Estimates for ideal, clean interfaces

Task: estimate the ML-estimated r²SCAN+rVV10 result for Fm-3m Rh(110) on Fm-3m Pt(100).
Answer: W_sep 4.26 J/m2

Q: What does ML-estimated r²SCAN+rVV10 give for W(110) on OsB2(110) (ruthenium diboride structure) (remark: this method has passed no lab check, and failed one on pairs that react)?
A: The W_sep is 5.23 J/m2.

Q: What does ML-estimated r²SCAN+rVV10 give for a film of orthorhombic Pt3Ge2 (001) on rhombohedral SrSn2As2 (0001)?
A: The W_sep is 0.8 J/m2.

Q: What does ML-estimated r²SCAN+rVV10 give for a film of cubic ZrMo2 (111) on rutile RuO2 (110)?
A: The W_sep is 4.91 J/m2.

Q: What does ML-estimated r²SCAN+rVV10 give for a film of tetragonal TiGa3 (112) on tetragonal Pd4Se (001)?
A: The W_sep is 3.78 J/m2.

Q: What does ML-estimated r²SCAN+rVV10 give for Pm-3m ScAl3(100) on F-43m BeTe(110) (remark: this method failed a lab check: work of separation)?
A: The W_sep is 0.81 J/m2.

Task: estimate the ML-estimated r²SCAN+rVV10 result for Ba (110) bonded to Mo-terminated rhombohedral MoB2-type MoB2 (0001) (remark: this method has passed no lab check, and failed one on pairs that react).
Answer: W_sep 1.99 J/m2

Q: What does ML-estimated r²SCAN+rVV10 give for Cmcm ScSi(010) on Pm-3n Nb3Au(111)?
A: The W_sep is 2.96 J/m2.

Q: What does ML-estimated r²SCAN+rVV10 give for a film of hexagonal Pt2B (0001) on α-Ta (110)?
A: The W_sep is 5.07 J/m2.

Task: estimate the ML-estimated r²SCAN+rVV10 result for a film of cubic YPt3 (100) on cubic Co2MnSi (111).
Answer: W_sep 4.29 J/m2

Q: What does ML-estimated r²SCAN+rVV10 give for I4/mmm SrGa4(103) on I4/mmm VNi3(101)?
A: The W_sep is 3.32 J/m2.

Task: estimate the ML-estimated r²SCAN+rVV10 result for a film of cubic NaF (100) on tetragonal CdZnTe2 (001) [zincblende (100)].
Answer: W_sep 0.38 J/m2

Task: estimate the ML-estimated r²SCAN+rVV10 result for Fm-3m CeO2(110) on Imma Ca3GeO(121).
Answer: W_sep 2.23 J/m2

Q: What does ML-estimated r²SCAN+rVV10 give for Au (001) bonded to CrB-type VB (101) (remark: this method has passed no lab check, and failed one on pairs that react)?
A: The W_sep is 2.9 J/m2.

Task: estimate the ML-estimated r²SCAN+rVV10 result for Pb (111) bonded to CuAl2-type Ta2B (101) (remark: this method has passed no lab check, and failed one on pairs that react).
Answer: W_sep 2.36 J/m2

Q: What does ML-estimated r²SCAN+rVV10 give for CuZn(110) on KMgF3(110) (cubic perovskite structure) (remark: this method failed a lab check: a work of adhesion's change between two substrates)?
A: The W_sep is 0.43 J/m2.